Crystal & Space group & Method & Hole density of states mass [m_e] \\
\hline
Cs2PaOI5 & I4mm & ML-r²SCAN+U & 3.3 \\
CaMgVO4F & C2/c & ML-r2SCAN & 9 \\
BaGaAuTe2S & #63 & ML-r²SCAN+rVV10 & 0.9 \\
CrAl2O6 & #15 & ML-r²SCAN+U & 5 \\
GaAuS9 & #4 & ML-r²SCAN+rVV10 & 3.4 \\
Tl3InSb3HS8 & #82 & ML-r2SCAN & 2.8 \\
K2LiAgSeS & #72 & ML-r²SCAN+rVV10 & 1.8 \\
ZrSn3O8 & #65 & ML-r2SCAN & 1.8 \\